These calculated values have been blurred a little, so none is exact

Au migration by the interstitial mechanism in Y2O3 (Ia-3) (bixbyite, charge +1) was studied in approximate HSE06, where its migration barrier (in all three dimensions) equals 0.32 eV.

Within approximate HSE06, the Ga_As-Se_As complex in GaAs (gallium arsenide) is found to have a binding energy (positive if they attract) (between neutral defects) of 1.4 eV.

Within approximate HSE06, the Ta_Hf-O_i complex in ordered Hf0.5Zr0.5O2 (Pc, no. 7) (compositionally ordered alloy) (remark: the host may rearrange around Ta_Hf–O_i(-3)) is found to have a binding energy (positive if they attract) (Ta_Hf(-1) + O_i(-2) → Ta_Hf–O_i(-3)) of 0.08 eV.

Within approximate r2SCAN, migration of the Br interstitial in ZrSiO4 (I41/amd, no. 141) (zircon-type, singly negative) (remark: In r2SCAN a form with the displaced host atom further from the guest, or the host further rearranged, lies up to 1.1 eV below the lowest compact form) is found to have a migration barrier (along [0 0 1]) of 0.18 eV.

The Mg_Hf-Ti_Hf complex in polar orthorhombic HfO2 (Pca21, no. 29) was studied in approximate HSE06 (remark: the host may rearrange around Mg_Hf–Ti_Hf(+1); a lower state of Mg_Hf–Ti_Hf(+1) may be missing; the host may rearrange around Mg_Hf–Ti_Hf(0)), where its transition level above valence band (+1/0) equals 1.07 eV.

The F_O-H_i complex in MgO (magnesium oxide) was studied in approximate HSE06, where its binding energy (positive if they attract) (F_O(+1) + H_i(+1) → F_O–H_i(+2)) equals -0.3 eV.

Within approximate HSE06, B on N's site next to N on B's site in h-BN (P63/mmc) is found to have a binding energy (positive if they attract) (between neutral defects) of 6.74 eV.

W on In's site in InGaZnO4 (P2/m) (an ordered alloy) was studied in approximate HSE06 (remark: W_In(+3) may not be converged), where its transition level above valence band (+3/+2) equals 1.8 eV.